Estimates, from a fitted model

# ML-estimated direct band gap [eV]; ML-estimated coefficient of linear thermal expansion [10⁻⁶/K]; ML-estimated bulk modulus [GPa]; ML-estimated band gap [eV]
CuEuCaTe₃, 1.25 16 37.4 1.2
BaCaGe, 0.69 17 32.3 0.8
cubic Si₀.₀₅₉Ge₀.₈₇₉₇O₀.₀₄₆₃Sn₀.₀₁₅ (space group Fd3̄m, No. 227), 0.70 7.9 74 0.62
SiAg2Se3, 1.97 10 46.8 1.9
Ba(LiS)2, 3.73 20 44.4 3.8
Na2PdGe2 (space group P-3m1), 0.97 29 37.0 0.9
Sb₀.₀₉Sn₀.₉₁S₂, 2.46 11 29.1 2.0
YbSc2O4, 2.32 9 169 2.9